Rough figures, taken from calculations and perturbed at random.

The approximate r²SCAN+rVV10 with HSE06 band edges number for the VBM of the film relative to the substrate of I41/amd ZrSiO4(110) on P63/mmc BaAgSb(10-10) is about -5.95 eV.
We consider fluorine substituting for oxygen complexed with an oxygen self-interstitial in hafnium zirconate (Pc, an ordered alloy) (remark: the host may rearrange around F_O–O_i(0)), for which the approximate HSE06 hybrid DFT association energy (neutral defects, energy released on pairing) is about 3.08 eV.
Going by approximate HSE06 hybrid DFT, the E(impurity at interface) − E(impurity in bulk Si) for the Si0.75Ge0.25/Si(001) heterojunction with Zn on an interfacial Ge or Si site (1.69×10¹⁴ per cm²) (remark: the alloy is an ordered stand-in) should be -0.34 eV.
This section concerns sulfur substituting for oxygen complexed with a vacant oxygen site in monoclinic hafnium dioxide (remark: a level of S_O–v_O may be missing), whose trap level E_t − E_v (2+/+) in approximate HSE06 hybrid DFT is about 4.38 eV.
For the Si0.75Ge0.25/Si(110) heterojunction with S on an interfacial Ge or Si site (1.19×10¹⁴ per cm²) (remark: the alloy is an ordered stand-in), approximate r2SCAN meta-GGA gives the ΔE for impurity transfer (bulk Si → bulk Si0.75Ge0.25) as about -0.19 eV.
Result for osmium in tantalum at 700 K, approximate r2SCAN meta-GGA level, ΔE_seg (deepest site): about 0.0 eV.
In the approximate r²SCAN+rVV10 with HSE06 band edges description of a zinc hexafluorostannate (01-12)/trigonal silicon nitride (10-10) junction, the CBM of the film relative to the substrate is about -2.03 eV.
Here the Schottky barrier height for electrons for vanadium(111) on an indium monoselenide (0001) [P-6m2] substrate (remark: this method failed a lab check: a barrier's change between two metals on one substrate) is given by approximate r²SCAN+rVV10 with HSE06 band edges as about 1.10 eV.
The approximate r²SCAN+rVV10 with HSE06 band edges data give the CBM of the top layer relative to the bottom layer for a germanium diiodide/molybdenum ditelluride van der Waals heterostructure as 0.1 eV.
